Machine-learning estimates, not calculations

[surrogate r2SCAN] Si, vacancy-assisted Ga on Si sites (with V_Si), q = -2, diamond-cubic: migration barrier = 1.11 eV
[ML-HSE06] HfO2 [Pca21], complex of nickel at a hafnium site and tungsten at a hafnium site: binding energy with pair and constituents neutral = 4.19 eV
[ML-predicted HSE06] beta-Ga2O3 [C2/m], F interstitial next to substitutional As on the Ga site (remark: shallow levels aren't counted): (+1/-1) level measured from the valence band maximum = 3.23 eV
[ML-predicted HSE06] 4H-SiC, 1NN complex of Cl on the C sublattice with substitutional Br on the Si site: energy lowering upon pairing, Br_Si(+1) + Cl_C(+2) → Br_Si–Cl_C(+3) = 1.17 eV
[ML-predicted HSE06] α-Al2O3, complex of Na at an Al site and interstitial Cl: binding energy (positive if they attract) (Na_Al(+1) + Cl_i(+1) → Na_Al–Cl_i(+2)) = 1.18 eV
[surrogate HSE06] 2H-WSe2 [P63/mmc], 1NN complex of the S_Se substitutional defect with the Cl-on-Se substitution: binding energy (Fermi level at the conduction band's bottom) = 0.06 eV
[ML-estimated HSE06] monoclinic ZrO2 [P21/c], Cl_O-N_i complex (remark: shallow levels aren't counted): transition level above valence band (+3/+2) = 1.76 eV
[surrogate HSE06] fluorite CaF2, O_F-Sn_Ca complex (remark: shallow levels aren't counted): thermodynamic +3/+2 level above the valence band = 1.05 eV
[ML-predicted HSE06] α-quartz SiO2 [P3221], first-neighbour pair formed by substitutional As on the Si site and the Na_i defect (remark: shallow levels aren't counted): charge transition level (+2/+1) below the conduction band minimum = 4.92 eV
[ML-HSE06] CuAu-type InGaAs2, La on the In sublattice next to Fe at a site normally held by Ga, an ordered alloy: binding energy (positive if they attract) (between neutral defects) = 0.07 eV
[ML-estimated HSE06] germanium, Sn at a site normally held by Ge and a single Ni interstitial side by side: energy gain upon Sn_Ge(0) + Ni_i(0) → Sn_Ge–Ni_i(0) = -0.03 eV
[ML-HSE06] bulk hexagonal BN, Sr_B-Y_B pair: pair binding energy (Sr_B(+1) + Y_B(0) → Sr_B–Y_B(+1)) = 1.92 eV